Crystal; Space group; Theory; Modulus of rigidity [GPa]
PdNb3S6; P6322; ML-r2SCAN meta-GGA; 46
Ni2GaGe; Fm-3m; ML-r2SCAN meta-GGA; 27
Au4As3; No. 166; ML-r²SCAN+rVV10; 22
TcNi6Ga; No. 123; ML-r2SCAN meta-GGA; 96